Compound & Functional & Remark & Predicted optical band gap E$_{g}$ from the Tauc plot [eV] \\
\hline
non-crystalline La$_{16}$Al$_{14.1}$Si$_{4.7}$Y$_{4.3}$O$_{60.9}$ & ML-r2SCAN with HSE06's shift & a learned potential made the glass; this method failed a lab check & 5.8 \\
non-crystalline silicon-arsenic-selenium (14 at.% Si, 40 at.% As and 46 at.% Se) & ML-r2SCAN with HSE06's shift & a learned potential made the glass; this method failed a lab check & 1.6 \\